Estimates from a network trained on simulations (not calculations)

Task: estimate the ML-DFT-r2SCAN result for the PbTi/a-HfO2 interface (remark: a learned potential made the glass).
Answer: unrelaxed work of separation 1.3 J m-2